A fitted model's guesses for possibly hypothetical materials (not simulated directly):

crystal; space group; system; functional; ionization potential (IP) [eV]
MnTe; P6₃/mmc; (202̄3) slab; ML-r2SCAN+rVV10; 4.90
TiMnO₅H; P2₁/c; (100) slab; ML-r2SCAN+U+rVV10; 7.34
Cu₂Al₆NbKS₁₃; P1̄; (112̄) slab; ML-DFT-r2SCAN; 5.17
PtCaSiO₅; P2₁2₁2₁; (010) slab; ML-r2SCAN+rVV10; 6.21
orthorhombic KSCN; -; (110) slab; ML-DFT-r2SCAN; 5.67
CrLa₂O₆; Pmn2₁; (010) slab; ML-DFT-r2SCAN; 6.50
ZrRb₂Se₃; Pnma; (100) slab; ML-r2SCAN+rVV10; 4.04
W₂ScZr₂LiO₁₂; P1̄; (100) slab; ML-DFT-r2SCAN; 7.59